Within ML-r2SCAN+rVV10, monolayer HfSe2 on PdTe2 is found to have a work per unit area to rigidly separate the interface of 0.26 J m⁻².

Within ML-r2SCAN+rVV10, ML HfS2 on a RuAl(110) electrode is found to have a work per unit area to rigidly separate the interface of 1.61 J m⁻².

monolayer ZrSe3 on Pb(111) was studied in ML-r2SCAN+rVV10, where its work per unit area to rigidly separate the interface equals 0.75 J m⁻².

ML WS2 on a Nb(100) electrode was studied in ML-r2SCAN+rVV10, where its work per unit area to rigidly separate the interface equals 2.01 J m⁻².

ML SnSe on a Ta(110) electrode was studied in ML-r2SCAN+rVV10, where its work per unit area to rigidly separate the interface equals 4.30 J m⁻².

ML h-BN on an IrTe2 electrode was studied in ML-r2SCAN+rVV10, where its work per unit area to rigidly separate the interface equals 0.25 J m⁻².

Within ML-r2SCAN+rVV10, ML GeS on a Pt3Sn(111) electrode is found to have a work per unit area to rigidly separate the interface of 1.75 J m⁻².

ML PtS2 on a Pt3Sn(111) electrode was studied in ML-r2SCAN+rVV10, where its work per unit area to rigidly separate the interface equals 1.21 J m⁻².